Cs3 Cu6 K1 S5 in P31m was studied in ML-r2SCAN+rVV10 shifted to the HSE06 gap, where its n(E ⊥ c) at 589 nm equals 2.2.